Predictions of a model fitted to DFT for materials that may not exist (not first-principles results)

Ga(010) on MgF2(101) (rutile structure) was studied in ML-r2SCAN+rVV10 (remark: this method failed a lab check), where its work of interfacial separation per unit area equals 0.37 J/m^2.
Within ML-r2SCAN+rVV10, the interface between Ni(001) and BAs(110) (remark: this method failed a lab check) is found to have a work of interfacial separation per unit area of 2.99 J/m^2.
Sr(001) on Sr-ended SrHfO3(101) (orthorhombic perovskite structure) was studied in ML-r2SCAN+rVV10 (remark: this method failed a lab check), where its work of interfacial separation per unit area equals 0.88 J/m^2.
Within ML-r2SCAN+rVV10, Bi(0001) on MoB(112) (α-MoB structure) (remark: this method failed a lab check) is found to have a work of interfacial separation per unit area of 1.17 J/m^2.
Within ML-r2SCAN+rVV10, the interface between AgMg(110) and Li$_2$O(110) (remark: this method failed a lab check) is found to have a work of interfacial separation per unit area of 1.01 J/m^2.
Within ML-r2SCAN+rVV10, the interface between Pt$_3$Sn(111) and MgAl$_2$O$_4$(001) (remark: this method failed a lab check) is found to have a work of interfacial separation per unit area of 0.76 J/m^2.
Within ML-r2SCAN+rVV10, the interface between Be(0001) and Mo$_2$N(001) (remark: this method failed a lab check) is found to have a work of interfacial separation per unit area of 3.22 J/m^2.
Ta(110) on V-ended SrVO3(001) (cubic perovskite structure) was studied in ML-r2SCAN+rVV10 (remark: this method failed a lab check), where its work of interfacial separation per unit area equals 3.90 J/m^2.
the interface between Li(110) and Li-terminated LiAlO$_2$(101) was studied in ML-r2SCAN+rVV10 (remark: this method failed a lab check), where its work of interfacial separation per unit area equals 0.81 J/m^2.
the interface between RuAl(110) and MgB-terminated MgB$_2$(10−14) was studied in ML-r2SCAN+rVV10 (remark: this method failed a lab check), where its work of interfacial separation per unit area equals 3.06 J/m^2.
TiAl(101) on LiF(001) (rock salt structure) was studied in ML-r2SCAN+rVV10 (remark: this method failed a lab check), where its work of interfacial separation per unit area equals 0.32 J/m^2.
the interface between CuAu(101) and NaCl(001) was studied in ML-r2SCAN+rVV10 (remark: this method failed a lab check), where its work of interfacial separation per unit area equals 0.41 J/m^2.
Within ML-r2SCAN+rVV10, the interface between Al(001) and Ta-terminated Ta$_2$AlC(0001) (remark: this method failed a lab check) is found to have a work of interfacial separation per unit area of 4.26 J/m^2.
Within ML-r2SCAN+rVV10, Au(001) on Li2O(111) (antifluorite structure) (remark: this method failed a lab check) is found to have a work of interfacial separation per unit area of 0.73 J/m^2.
the interface between Ir(001) and GaPO$_4$(01−12) was studied in ML-r2SCAN+rVV10 (remark: this method failed a lab check), where its work of interfacial separation per unit area equals 1.25 J/m^2.
Within ML-r2SCAN+rVV10, the interface between Sr(001) and ReO$_3$(110) (remark: this method failed a lab check) is found to have a work of interfacial separation per unit area of 3.25 J/m^2.
Within ML-r2SCAN+rVV10, the interface between Bi(0001) and CoSi$_2$(110) (remark: this method failed a lab check) is found to have a work of interfacial separation per unit area of 1.10 J/m^2.
Within ML-r2SCAN+rVV10, Sn(100) on Ga2O3(01−12) (corundum structure) (remark: this method failed a lab check) is found to have a work of interfacial separation per unit area of 0.87 J/m^2.
Pb(111) on Ta3N5(110) (pseudobrookite structure) was studied in ML-r2SCAN+rVV10 (remark: this method failed a lab check), where its work of interfacial separation per unit area equals 0.66 J/m^2.
Within ML-r2SCAN+rVV10, the interface between Rh(111) and Mo-terminated Mo$_3$Si(001) (remark: this method failed a lab check) is found to have a work of interfacial separation per unit area of 4.75 J/m^2.
the interface between TiN(001) and SrF$_2$(111) was studied in ML-r2SCAN+rVV10 (remark: this method failed a lab check), where its work of interfacial separation per unit area equals 0.53 J/m^2.
Within ML-r2SCAN+rVV10, Os(0001) on Hf-ended HfB2(0001) (aluminium diboride structure) (remark: this method failed a lab check) is found to have a work of interfacial separation per unit area of 5.93 J/m^2.
the interface between In(101) and SnO$_2$(101) was studied in ML-r2SCAN+rVV10 (remark: this method failed a lab check), where its work of interfacial separation per unit area equals 1.40 J/m^2.
the interface between Au(111) and LaInO$_3$(010) was studied in ML-r2SCAN+rVV10 (remark: this method failed a lab check), where its work of interfacial separation per unit area equals 1.47 J/m^2.